Task: estimate the ML-r²SCAN+rVV10 result for Cmcm YSi(111) on P21/m Bi2In4S9(001).
Answer: interfacial dipole -0.7 eV

Q: What does ML-r²SCAN+rVV10 give for P4/mmm CoPt(001) on Pm-3m BaSnO3(100), fit 2?
A: The interfacial dipole is 0.5 eV.

Q: What does ML-r²SCAN+rVV10 give for Cmc21 Bi2GeO5(100) on R-3m RbDyS2(0001)?
A: The interfacial dipole is 2.7 eV.

Task: estimate the ML-r²SCAN+rVV10 result for P63mc InN(10-10) on F-43m BN(100).
Answer: interfacial dipole -0.9 eV

Task: estimate the ML-r²SCAN+rVV10 result for Pmmn CuTe(001) on Fm-3m SrF2(110).
Answer: interfacial dipole 0.1 eV

Task: estimate the ML-r²SCAN+rVV10 result for Fd-3m Gd2Ti2O7(100) on I41/amd TiO2(101).
Answer: interfacial dipole -1.0 eV

Task: estimate the ML-r²SCAN+rVV10 result for Aem2 Ta3S2(010) on I41/amd Mg2NF(101).
Answer: interfacial dipole 1.0 eV

Task: estimate the ML-r²SCAN+rVV10 result for Ia-3d Gd3Ga5O12(110) on R-3 BaSnF6(01-12).
Answer: interfacial dipole -0.7 eV